Machine-learning estimates, not calculations

{"formula": "wurtzite beryllia", "case": "S_i diffusion, q = +2", "xc": "ML-HSE06", "migration barrier [eV]": 1.37}